compound & symmetry & functional & L* (CIELAB colour) \\
\hline
In7Zn3 & P63mc & ML-r²SCAN & 94.9 \\
Ba3Si2N6 & I4/mmm, no. 139 & ML-r²SCAN & 43.6 \\
Pt9Zn2Sn & P4/mmm, no. 123 & ML-r²SCAN & 84.8 \\
Mg2Zr3V & P-62m, no. 189 & ML-r²SCAN & 80.8 \\